Estimated by a model fitted to DFT

Cu3Sn(001) (Pmmn)/Nb2Se(001) (C2/m) was studied in ML-estimated r2SCAN+rVV10, where its work of interfacial separation equals 1.15 J/m². Pm-3m BaSnO3(100) on Fm-3m HgF2(110) was studied in ML-estimated r2SCAN+rVV10, where its work of interfacial separation equals 1.47 J/m². Within ML-estimated r2SCAN+rVV10, Al(100) (Fm-3m)/NbN(10-10) (P-6m2) is found to have a work of interfacial separation of 2.99 J/m². Within ML-estimated r2SCAN+rVV10, Ta2GaC(0001) (P63/mmc)/TaSb2(001) (C2/m) is found to have a work of interfacial separation of 4.31 J/m². LaB6(111) (Pm-3m)/Cu2MgSiS4(110) (Pmn21) was studied in ML-estimated r2SCAN+rVV10 (remark: this method failed a lab check: work of separation), where its work of interfacial separation equals 0.91 J/m². Within ML-estimated r2SCAN+rVV10, I4/mmm SrGa4(101) on P6/mmm HfB2(10-11) is found to have a work of interfacial separation of 2.31 J/m². Fe3Al2Si4(010) (Cmcm)/Ba3MgNb2O9(11-20) (P-3m1) was studied in ML-estimated r2SCAN+rVV10 (remark: this method failed a lab check: work of separation), where its work of interfacial separation equals 1.87 J/m². Within ML-estimated r2SCAN+rVV10, PtTe(0001) (R-3m)/CdSiAs2(110) (I-42d) (remark: this method failed a lab check: work of separation) is found to have a work of interfacial separation of 0.33 J/m². Within ML-estimated r2SCAN+rVV10, Ni(001) on HfSiO4(100) (zircon structure) (remark: this method failed a lab check: a work of adhesion's change between two substrates) is found to have a work of separation (WoS) of 1.26 J/m². Within ML-estimated r2SCAN+rVV10, Cu2SnTe3(101) (Imm2)/ScAs(100) (Fm-3m) is found to have a work of interfacial separation of 0.81 J/m². Within ML-estimated r2SCAN+rVV10, IrO2(110) (P42/mnm)/PrHg(110) (Pm-3m) is found to have a work of interfacial separation of 3.9 J/m². I4/mmm NbPd3(001) on P213 FeSi(100) was studied in ML-estimated r2SCAN+rVV10 (remark: this method failed a lab check: work of separation), where its work of interfacial separation equals 4.62 J/m². Within ML-estimated r2SCAN+rVV10, MoTe2(0001) (P63/mmc)/ZnF2(110) (P42/mnm) is found to have a work of interfacial separation of 0.29 J/m². Within ML-estimated r2SCAN+rVV10, GeO2(10-10) (P3121)/Rb2Se(111) (Fm-3m) is found to have a work of interfacial separation of 0.9 J/m². Im-3m Ir3Ge7(100) on I4/mmm K2HgO2(001) was studied in ML-estimated r2SCAN+rVV10 (remark: this method failed a lab check: work of separation), where its work of interfacial separation equals 0.63 J/m². LaSn3(110) (Pm-3m)/InI(010) (Cmcm) was studied in ML-estimated r2SCAN+rVV10 (remark: this method failed a lab check: work of separation), where its work of interfacial separation equals 0.64 J/m².